{"formula": "Ge₆B₂O₃N", "sg": "C2/m", "case": "(101̄) surface", "xc": "ML-r²SCAN", "work function [eV]": 4.92}
{"formula": "La₅Sn₃", "sg": "P6₃/mcm", "case": "(112̄2) surface", "xc": "ML-r²SCAN+rVV10", "work function [eV]": 3.11}
{"formula": "MgCaLaIr", "sg": "F4̄3m", "case": "(110) surface", "xc": "ML-r²SCAN", "work function [eV]": 2.89}
{"formula": "GaGe2", "sg": "Fddd", "case": "(111) surface", "xc": "ML-LDA", "work function [eV]": 4.54}
{"formula": "Ni₂GeAs", "sg": "R3̄m", "case": "(101̄0) surface", "xc": "ML-r²SCAN", "work function [eV]": 4.85}
{"formula": "Nd₂SiO", "sg": "P4/nmm", "case": "(001) surface", "xc": "ML-r²SCAN", "work function [eV]": 2.97}
{"formula": "Zn₃Mo₂N₄", "sg": "P3̄m1", "case": "(101̄0) surface", "xc": "ML-r²SCAN", "work function [eV]": 4.62}
{"formula": "Mg₄RhCu₃", "sg": "P4/mmm", "case": "(001) surface", "xc": "ML-r²SCAN", "work function [eV]": 3.83}